Estimates, from a fitted model

Each compound, then its ML-estimated volume per atom [Å³ per atom]
Ba2ClCuH4I2O2 (Pbca): 20.4
CsMnH2OF4: 14.21
Mg0.95Zn0.05SiO3: 10.06
Cs3TlB2F12: 18.01
Lu2HfZrO7: 12.75
SmSb7Pd3: 23.5
Cr2Ag3Bi3S9: 21.0
YBa1.94Ca0.06Cu3O6.1: 14.41